Machine-learning estimates, not calculations

When the P_N-Na_i complex in alpha-GaN is calculated with ML-predicted HSE06, the complex binding energy, P_N(0) + Na_i(+1) → P_N–Na_i(+1) is 0.22 eV.

When a complex of lanthanum in place of one hafnium atom and sodium at a hafnium site in polar orthorhombic HfO2 is calculated with ML-estimated HSE06, the binding energy associated with La_Hf(0) + Na_Hf(+1) → La_Hf–Na_Hf(+1) is 0.77 eV.

When C at a site normally held by Si in the first coordination shell of Co at a site normally held by Si in 4H-SiC is calculated with ML-predicted HSE06, the binding energy for all-neutral constituents is 0.33 eV.

When the Sn-on-Al substitution in the first coordination shell of a single C atom replacing Al in α-Al2O3 is calculated with ML-predicted HSE06, the binding energy (positive if they attract) (between neutral defects) is 2.26 eV.

When a nearest-neighbor pair of a C atom at an interstitial site and Cl on the Si site in diamond cubic Si in Fd-3m is calculated with estimated HSE06, the binding energy (positive if they attract) (Fermi level at mid-gap) is 2.88 eV.

When a complex of gallium substituting for oxygen and a S_O substitution in alpha-quartz SiO2 is calculated with ML-HSE06, the stabilization energy of the pair in Ga_O(0) + S_O(0) → Ga_O–S_O(0) is 1.02 eV.

When B on In's site next to Fe on In's site in InGaZnO4 in P2/m (an ordered alloy) is calculated with ML-predicted HSE06, the binding energy associated with B_In(0) + Fe_In(-1) → B_In–Fe_In(-1) is 0.13 eV.